Estimates for ideal, clean interfaces

[ML-estimated r²SCAN+rVV10] BaPd (010)/BaNb7O9 (001): work of interfacial separation = 0.94 J m-2
[ML-estimated r²SCAN+rVV10] Au (110)/KI (100) (remark: this method failed a lab check: work of separation): work of interfacial separation = 0.55 J m-2